{"compound": "TbCuAc5O10", "space_group": "Ibam", "method": "ML-r²SCAN", "electron effective mass along c [mₑ]": 5}
{"compound": "yttrium fluoroselenide (YSeF)", "space_group": "I4/m", "method": "ML-r2SCAN+rVV10", "electron effective mass along c [mₑ]": 0.7}
{"compound": "Ca4MgRe2O12", "space_group": "R3m", "method": "ML-r²SCAN", "electron effective mass along c [mₑ]": 3}
{"compound": "KSrVF6", "space_group": "P3m1", "method": "ML-r2SCAN+U", "electron effective mass along c [mₑ]": 25}
{"compound": "Fr3Y(SbO4)2", "space_group": "P-3m1", "method": "ML-r²SCAN", "electron effective mass along c [mₑ]": 0.5}
{"compound": "AgScSe2", "space_group": "R3m", "method": "ML-r2SCAN+rVV10", "electron effective mass along c [mₑ]": 0.9}
{"compound": "Zn16As7PBr8", "space_group": "I-42d", "method": "ML-r2SCAN+rVV10", "electron effective mass along c [mₑ]": 0.18}
{"compound": "V(NH3)O2F", "space_group": "Pc", "method": "ML-r²SCAN", "electron effective mass along c [mₑ]": 6}
{"compound": "Mg2IBr3", "space_group": "P-3m1", "method": "ML-r2SCAN+rVV10", "electron effective mass along c [mₑ]": 0.4}
{"compound": "C34H28N4", "space_group": "C2/m", "method": "ML-r2SCAN+rVV10", "electron effective mass along c [mₑ]": 3}
{"compound": "Fr3Tm(AsO4)2", "space_group": "P-3m1", "method": "ML-r²SCAN", "electron effective mass along c [mₑ]": 0.4}
{"compound": "K3ThF7", "space_group": "Cm", "method": "ML-r2SCAN+rVV10", "electron effective mass along c [mₑ]": 0.6}